Estimates, from a fitted model

Table. ML-estimated work function [eV].
Tb0.7Gd0.3: 3.0
B6La0.1Sr0.9: 2.9
Nd₂K₂Te₂PtCl₆: 4.5
Ca₃NI₃: 3.8
ZrS₁.₁₈Se₀.₈₂: 5.3
AlB₆: 4.8
SiTe: 4.7
P₀.₉₄As₀.₀₆: 4.7
LiC₀.₉₉S₀.₉₉N₀.₉₉I₀.₀₁: 5.0
Ti₂.₅₇₆Al₁.₂₈₂₂Ga₀.₀₈₁₈Si₀.₀₆: 4.2
PdH₅CI₃N₂: 4.9
Ga₉Pd₂: 4.3
PdZnO₂: 5.3
Y0.1Ca0.9B6: 3.0
Cu₂Mo₃Se₈: 5.2
Nb₃.₉₁Ge₀.₀₉: 4.3